Machine-learning estimates, not calculations

Crystal & Method & Remark & Result \\
\hline
P4/mmm CoPt(100) on R-3m RbTbS2(10-14) & ML-estimated r²SCAN+rVV10 & this method failed a lab check: work of separation & work per unit area to separate the interface into two free surfaces 1.7 J m⁻² \\
ZrRu(100)/Cr$_{2}$AlC(0001) interface & ML-estimated r²SCAN+rVV10 & - & work per unit area to separate the interface into two free surfaces 4.9 J m⁻² \\
MgTiO$_{3}$(01-12)/NaH(100) interface & ML-estimated r²SCAN+rVV10 & - & work per unit area to separate the interface into two free surfaces 0.6 J m⁻² \\
I4/mmm VNi3(112) on P4/mmm TiAl(101) & ML-estimated r²SCAN+rVV10 & - & work per unit area to separate the interface into two free surfaces 4.6 J m⁻² \\
Al(001) on PtCoO2(11−20) (delafossite structure) & ML-estimated r²SCAN+rVV10 & this method has passed no lab check, and failed one on pairs that react & reversible work per unit area to separate the interface into two free surfaces 3.3 J m⁻² \\
LaRh(111)/trigonal La$_{2}$O$_{3}$(01-11) interface & ML-estimated r²SCAN+rVV10 & this method failed a lab check: work of separation & work per unit area to separate the interface into two free surfaces 1 J m⁻² \\
MgTa$_{2}$O$_{6}$(100)/RbCl(100) interface & ML-estimated r²SCAN+rVV10 & - & work per unit area to separate the interface into two free surfaces 0.5 J m⁻² \\
WS$_{2}$(0001)/Bi$_{2}$Se$_{3}$(0001) interface & ML-estimated r²SCAN+rVV10 & - & work per unit area to separate the interface into two free surfaces 0.3 J m⁻² \\
BaTiF$_{6}$(10-10)/CaWO$_{4}$(001) interface & ML-estimated r²SCAN+rVV10 & - & work per unit area to separate the interface into two free surfaces 0.5 J m⁻² \\
Cu(111)/PdTe(10-11) interface & ML-estimated r²SCAN+rVV10 & - & work per unit area to separate the interface into two free surfaces 2 J m⁻² \\
Na(110) on LiCl(110) (rock salt structure) & ML-estimated r²SCAN+rVV10 & this method failed a lab check: a work of adhesion's change between two substrates & reversible work per unit area to separate the interface into two free surfaces 0.3 J m⁻² \\
ScRh$_{3}$(100)/hexagonal BN(0001) interface & ML-estimated r²SCAN+rVV10 & this method failed a lab check: work of separation & work per unit area to separate the interface into two free surfaces 0.9 J m⁻² \\
ThTe(110)/CoAl(110) interface & ML-estimated r²SCAN+rVV10 & - & work per unit area to separate the interface into two free surfaces 2.5 J m⁻² \\
ScPt(110)/AgBr(100) interface & ML-estimated r²SCAN+rVV10 & this method failed a lab check: work of separation & work per unit area to separate the interface into two free surfaces 1.4 J m⁻² \\
P21/m Nb2Se3(10-1) on Pnma TiSi(210) & ML-estimated r²SCAN+rVV10 & - & work per unit area to separate the interface into two free surfaces 0.9 J m⁻² \\
Ce(001) on BaWO4(001) (scheelite structure) & ML-estimated r²SCAN+rVV10 & this method failed a lab check: a work of adhesion's change between two substrates & reversible work per unit area to separate the interface into two free surfaces 1 J m⁻² \\